Estimates, from a fitted model

For each compound: ML-estimated band gap E_g [electron volts]; ML-estimated ΔH_f [eV/atom]
PbNBr0.6I0.4 2.0, -0.14
Fe2CrPb2O9 1.7, -1.5
Bi0.02Cr0.98NbO4 2.4, -2.7
Ni1 O5 Sr1 Y2 2.5, -3.1
Ba11W4O24 3.6, -2.9
Ca2 O6 Te1 Zn1 4.3, -2.4
MnCdCu2Se3.74S0.26 1.1, -0.48
Mg1.98Zn0.02SiS4 4.2, -1.4
Cd0.7Hg0.3Te 0.73, -0.40
Hg3BiClO4 2.5, -0.78
In0.63Ga0.37As 0.65, -0.32
Be1.94Zn0.06PN3 6.0, -1.2
TaZn2Te2Cu3 1.0, -0.22
YTlSe2 1.5, -1.5
BiTa0.6Mo0.4O4 [P-1] 2.6, -2.1
monoclinic Ag2 In2 S6 Si1 [No. 9] 2.4, -0.63
orthorhombic Bi1 Ga1 Gd4 S9 [No. 41] 2.2, -1.7
Eu2.1Ba0.9Ag2Sn2S8 2.1, -1.3
Cd0.97Hg0.03Te0.96Se0.04 1.3, -0.50
Sn0.28Te0.5Pb0.72Se0.5 0.09, -0.40
K0.4Al4Sb3.6CdS 1.3, -0.41
Ag2 Pb1 S4 Si1 2.0, -0.50
Ga2 Li2 Se6 Si1 3.1, -0.9
BaZrS1.29Se1.71 1.5, -2.0